Learned estimates of DFT results for known or invented materials

compound & symmetry & case & functional & result \\
\hline
DyNaC$_{2}$ & #9 & - & ML-r²SCAN & bulk modulus of elasticity 46 GPa \\
Mg$_{4}$Cd$_{2}$Hg$_{3}$S$_{9}$ & #1 & - & ML-r²SCAN+SOC & r2SCAN gap with SOC 1.78 eV \\
Si$_{6}$H$_{3}$ClN$_{2}$O$_{5}$ & #4 & - & ML-r²SCAN+rVV10 & splitting between the lowest and second-lowest conduction bands 0.06 eV \\
ZrNBr & R-3m & - & ML-r²SCAN shifted to the HSE06 gap & refractive index at 589 nm 2.48 \\
alpha-UOF$_{4}$ & - & - & ML-r²SCAN shifted to the HSE06 gap & ordinary refractive index at 589 nm 1.66 \\
UTaMoCl$_{4}$O & #148 & - & ML-r²SCAN+rVV10 & volume 22.3 A^3/atom \\
YO$_{2}$Si$_{2}$ & #127 & neutral $\mathrm{Vac_{Si}}$, Si-rich & ML-r²SCAN & formation energy before geometry optimization 1.18 eV \\
La$_{2}$Bi$_{2}$TePbO$_{11}$ & #1 & - & ML-r²SCAN & m$_{pol}$ (holes) 9.4 m₀ \\